Estimates from a network trained on simulations.

Crystal & Space group & Method & Result \\
\hline
Ge3LaTe4 & Cmmm & ML-r²SCAN+rVV10 & plasma frequency 3.4 eV \\
AlGeLaS$_{4}$ & P2$_{1}$ & ML-r²SCAN and r²SCAN+rVV10 & electronic permittivity 6.1 \\